Estimated by a model fitted to DFT

At the ML-r2SCAN meta-GGA level, migration of the Zr(Ti)–V(Ti) pair in rock-salt titanium carbide shows a migration barrier of 4.75 eV.

At the ML-HSE06 hybrid DFT level, Ti diffusing interstitially in polar orthorhombic hafnium oxide (3+ charge state) shows a migration barrier of 2.9 eV.

According to ML-predicted HSE06 hybrid DFT, migration of the Se(O)–V(O) pair in rutile titanium dioxide (2+ charge state) has a migration barrier of 1.83 eV.

According to ML-r2SCAN meta-GGA, migration of the La(N)–V(N) pair in TiN (titanium nitride) has a migration barrier of 4.21 eV.

According to ML-predicted r2SCAN meta-GGA, vanadium diffusing interstitially in ordered zinc-blende Si₀.₅Ge₀.₅ (neutral charge state) has a migration barrier of 1.32 eV.

At the estimated HSE06 hybrid DFT level, Se diffusing interstitially in zinc-blende boron arsenide (neutral charge state) shows a migration barrier of 1.52 eV.

At the surrogate r2SCAN meta-GGA level, W migration by the interstitial mechanism in GeO2 in P3121 (α-quartz, charge +1) shows a migration barrier of 1.06 eV.

According to surrogate r2SCAN meta-GGA, Ta diffusing interstitially in zinc-blende ZnS (2+ charge state) has a migration barrier of 1.22 eV.